Estimated by a model fitted to DFT

With ML-HSE06, we obtain for a pair made of a Ca-on-Si substitution and an I-on-O substitution in alpha-quartz silicon(IV) oxide in P3221 (remark: shallow levels aren't counted) a charge-state transition level (+1/-1) under the CBM of 4.73 eV.
With ML-estimated HSE06, we obtain for a pair made of Al on the As site and a Li interstitial defect in B3 aluminium arsenide (remark: shallow levels aren't counted) a donor ionization energy (+1/0) of 1.44 eV.
Calculations on Cd on Zr's site next to interstitial F in monoclinic ZrO2 in P21/c with ML-predicted HSE06 (remark: shallow levels aren't counted) yield a donor ionization energy (+1/0) of 4.79 eV.
Calculations on a pair made of a Ca-on-Ga substitution and a W-on-Ga substitution in wurtzite gallium mononitride in P63mc with estimated HSE06 (remark: shallow levels aren't counted) yield a charge-state transition level (+2/+1) under the CBM of 1.49 eV.